# Surrogate-model predictions for known or invented materials

At the ML-HSE06 level, a (11-20)-oriented rhombohedral Cd4HgS5 surface [R3m] (from the bulk band edges) shows an ionization potential (IP) of 6.40 eV. According to ML-r2SCAN+U, a (010)-oriented monoclinic CaCo2Mn4O12 surface [C2] (from the bulk band edges) has an ionization potential (IP) of 6.99 eV. According to ML-r2SCAN, the (100) surface of Al2VO4(PO4) [C2] (from the bulk band edges) has an ionization potential (IP) of 8.34 eV. According to ML-r2SCAN, a (10-14)-oriented rhombohedral Ba2CuO2F surface [R-3m] (from the bulk band edges) has an ionization potential (IP) of 3.37 eV. At the ML-HSE06 level, the (010) surface of IrF4 [Fdd2] (from the bulk band edges) shows an ionization potential (IP) of 9.55 eV. At the ML-HSE06 level, a (100)-oriented orthorhombic TlCo2S2 surface [Imm2] (from the bulk band edges) shows an ionization potential (IP) of 5.36 eV. At the ML-r2SCAN level, a (100)-oriented monoclinic BaFeO2 surface [P21/c] (from the bulk band edges) shows an ionization potential (IP) of 2.44 eV. According to ML-r2SCAN, a (010)-oriented monoclinic PdCO4 surface [C2/c] (from the bulk band edges) has an ionization potential (IP) of 8.03 eV.